# Machine-learning estimates

amorphous HfO2 with a Lu3Tc overlayer by ML-DFT (r2SCAN) (remark: a learned potential made the glass) => unrelaxed work of separation 3.70 J/m²
Nb3Ru on amorphous SiO2 by ML-DFT (r2SCAN) (remark: a learned potential made the glass) => unrelaxed work of separation 2.06 J/m²
amorphous HfO2 with a CoCr overlayer by ML-DFT (r2SCAN) (remark: a learned potential made the glass) => unrelaxed work of separation 2.59 J/m²
amorphous Al2O3 with a crystalline Si overlayer, with 7 interfacial O atoms per nm² by ML-DFT (r2SCAN) (remark: a learned potential made the glass) => unrelaxed work of separation 2.22 J/m²
RuHf on amorphous SiO2 by ML-DFT (r2SCAN) (remark: a learned potential made the glass) => unrelaxed work of separation 2.29 J/m²
AgMo on amorphous HfO2 by ML-DFT (r2SCAN) (remark: a learned potential made the glass) => unrelaxed work of separation 0.81 J/m²
crystalline TaTiMo2 on amorphous HfO2 with 4.5 O/nm² between them by ML-DFT (r2SCAN) (remark: a learned potential made the glass) => unrelaxed work of separation 3.27 J/m²
amorphous Al2O3 with a VRu overlayer by ML-DFT (r2SCAN) (remark: a learned potential made the glass) => unrelaxed work of separation 2.33 J/m²
amorphous HfO2 with a largely disordered Zn overlayer, with 7 interfacial O atoms per nm² by ML-DFT (r2SCAN) (remark: a learned potential made the glass) => unrelaxed work of separation 3.35 J/m²
amorphous ZrO2 with a Fe3Al overlayer by ML-DFT (r2SCAN) (remark: a learned potential made the glass) => unrelaxed work of separation 2.31 J/m²
amorphous HfO2 with a crystalline HfTaN2 overlayer, with 7 interfacial O atoms per nm² by ML-DFT (r2SCAN) (remark: a learned potential made the glass) => unrelaxed work of separation 5.05 J/m²
amorphous HfO2 with a crystalline RuSrN2 overlayer by ML-DFT (r2SCAN) (remark: a learned potential made the glass) => unrelaxed work of separation 2.22 J/m²
amorphous ZrO2 with a CuCa overlayer by ML-DFT (r2SCAN) (remark: a learned potential made the glass) => unrelaxed work of separation 2.85 J/m²
crystalline Mo3VC4 on amorphous ZrO2 by ML-DFT (r2SCAN) (remark: a learned potential made the glass) => unrelaxed work of separation 1.38 J/m²
amorphous Al2O3 with a TaV overlayer by ML-DFT (r2SCAN) (remark: a learned potential made the glass) => unrelaxed work of separation 3.13 J/m²
crystalline NbAlN2 on amorphous HfO2 by ML-DFT (r2SCAN) (remark: a learned potential made the glass) => unrelaxed work of separation 2.95 J/m²